rhombohedral ordered Hf0.5Ti0.5V2 (R3m) by ML-DFT-r2SCAN -> Im(ε) at 633 nm 35
AcH2(111)/ZnTe(110) stack by ML-r²SCAN+rVV10 -> shortest interatomic distance across the interface 2.3 Å
tetragonal MgPd2Ga2 (I4/mmm) by ML-DFT-r2SCAN -> ε″ (interband, 1.5 eV) 20
orthorhombic calcium orthostannate (Imma) by ML-DFT-r2SCAN -> frequency of the strongest IR mode 344 1/cm
hexagonal BaLa2Zn2Ru (P6_3/mmc) by ML-DFT-r2SCAN -> energy of cohesion 3.4 eV atom⁻¹
amorphous Fe85P10Nb5 by ML-DFT-r2SCAN (remark: a learned potential made the glass) -> average number of nearest neighbors per atom 13
LiCu3B4Sb4S12 (Pmm2) by ML-r²SCAN+rVV10 -> predicted E_g^dir 1.1 eV
tetragonal Cs4TlBr5 (I4) by ML-r²SCAN+rVV10 -> m_h (∥ ab) 7 m0